Estimated by a model fitted to DFT

crystal	symmetry	case	functional	remark	result
β-gallium oxide	-	complex formed by a bromine substitutional on oxygen and a zinc substitutional on gallium (Br_O–Zn_Ga)	estimated HSE06	shallow levels aren't counted	ε(+1/0) − Ev 0.62 eV
alpha-alumina	R-3c, No. 167	complex formed by a phosphorus substitutional on oxygen and an oxygen interstitial (P_O–O_i)	ML-predicted HSE06	shallow levels aren't counted	ε(+2/+1) − Ev 2.38 eV
zinc-blende ZnSe	F-43m	Ca on Zn's site next to interstitial N	surrogate HSE06	shallow levels aren't counted	ε(0/-1) − Ev 1.07 eV
h-boron nitride	P6_3/mmc, No. 194	complex formed by a silicon substitutional on boron and chlorine in an interstitial position (Si_B–Cl_i)	ML-predicted HSE06	shallow levels aren't counted	ε(+2/0) − Ev 1.91 eV